Estimates, from a fitted model

# ML-estimated melting point [kelvins]
YZrFe10Ir2: 1699
Ti₂B: 2205
Sr2GaGeN: 1324
AsO (arsenic monoxide) (R3̄m): 685
ZnLi₂SiS₄: 1265
Zn₅Si₃Sn₂Sb₁₀: 849
ReI₂O: 894
CaP₃ (calcium triphosphide): 1304
In₅Y₃: 1461
Mo₃Fe₈: 1647
Ni₁.₅Pt₀.₅Zn₃Si: 1140
La26Ru8Si9: 1225
R32 Ti₂Rh₃: 1792
Zr3Ge2: 2519
K₂GeAs₂Se₆: 725
C2/m O₅Nb: 657